README: all listed values are machine-learned estimates of what the stated method would give and should not be cited as calculations or measurements. Some random noise has been added.

Question: For Sb at a site normally held by Si sitting between the NbSi2 film and the SiGe(110) surface (remark: an idealized interface), what is the segregation energy (dopant energy at the best interface site minus that inside the semiconductor) in estimated r²SCAN? Answer: about -1.14 eV.
Result for the B_i defect at the buried interface of Nb3Pt (relaxed from COD 1538015)-covered Si(110) (remark: an idealized interface), estimated r²SCAN level, interfacial segregation energy (energy at the preferred interface site, taking the semiconductor interior as zero): -4.2 eV.
If you need the segregation energy per atom (most stable interface position minus a position inside the semiconductor) for an extra vanadium atom between lattice sites at the plane of contact between CoSi (FeSi type) and Ge(111) (remark: an idealized interface), estimated r²SCAN gives -2.7 eV.
When the Au interstitial at the buried interface of a-Al2O3-covered Si(100) (remark: an idealized interface; a learned potential made the glass) is treated with estimated r²SCAN, the bulk-to-interface transfer energy (dopant energy at the best interface site minus that in the semiconductor) is about -1.1 eV.
Question: For a substitutional Te atom at the interface that Si(100) forms with BaGe (relaxed from COD 2311050) (remark: an idealized interface), what is the interfacial segregation energy (energy at the preferred interface site, taking the semiconductor interior as zero) in estimated r²SCAN? Answer: -2.08 eV.
The estimated r²SCAN functional places the segregation energy (minimum dopant energy over interface sites minus its energy within the semiconductor) for the F_i defect at the buried interface of Ca5Ge3-covered Si(110) (remark: an idealized interface) at -3.7 eV.
For the best-site segregation energy for a single Cu interstitial at the Ge(111) face beneath a layer of ZrSi2 (remark: an idealized interface), the estimated r²SCAN value is -1.5 eV.
For the a-Y0.8Al0.2O1.5/Si(100) heterointerface hosting interstitial N (remark: an idealized interface; a learned potential made the glass), the best-site segregation energy (interface minus semiconductor interior) expected from estimated r²SCAN is about -2.3 eV.
For a substitutional B atom where Ir2Si meets Ge(111) (remark: an idealized interface), the interfacial dopant segregation energy expected from estimated r²SCAN is about -0.7 eV.
For the interfacial segregation energy for a single Ta interstitial at the boundary between Si(110) and a film of VSi2 (remark: an idealized interface), the estimated r²SCAN value is about -1.3 eV.
For a system consisting of an extra Cr atom between lattice sites placed at the LaGa2-on-Si(100) interface (remark: an idealized interface), the estimated r²SCAN segregation energy (best interface site versus semiconductor bulk, negative values favour pile-up) is -0.9 eV.
Q: What is the estimated r²SCAN dopant segregation energy (positive if the dopant prefers the semiconductor interior to every interface site) for a single Bi atom replacing Si where a-Lu0.8Ti0.2O1.6 meets Si(100) (remark: an idealized interface; a learned potential made the glass)? A: about -0.1 eV.
The value we adopt for the estimated r²SCAN interface segregation energy (lowest-energy interface site minus semiconductor bulk site) of the Ir2Si/Ge(100) heterointerface hosting Be substituting for Ge (remark: an idealized interface) is -0.9 eV.
Estimated r²SCAN | S on a host lattice site located at the Si(100)/Ca (fcc) boundary (remark: an idealized interface) | dopant segregation energy | -4.5 eV
The energy of segregation (dopant at the optimal interface site minus dopant in the semiconductor) obtained with estimated r²SCAN for an extra Sc atom between lattice sites at the BeAu (relaxed from COD 1510595)/Si(111) interface (remark: an idealized interface) is -1.4 eV.
When a single vanadium interstitial at the interface of Ge(100) with an overlayer of NiSi (remark: an idealized interface) is treated with estimated r²SCAN, the bulk-to-interface transfer energy (dopant energy at the best interface site minus that in the semiconductor) is about -2.7 eV.
